## Ge2AsV2 (2L)
ML-r²SCAN+rVV10 results
remark: this method failed a lab check
work of separation: 0.42 J/m²